Compound	Symmetry	System	Theory	Surface energy σ [J/m^2]
CaAs	#225	(1 1 1) surface	ML-r2SCAN+rVV10	0.70
calcium metatantalate (CaTa2O6)	#26	(0 1 0) surface	ML-r²SCAN	1.12
Ba2Mg6In4Cu21Ni6	#25	(1 1 1) surface	ML-r²SCAN	1.15
Y2Mo2O7	#160	(11-20) surface	ML-r²SCAN	1.31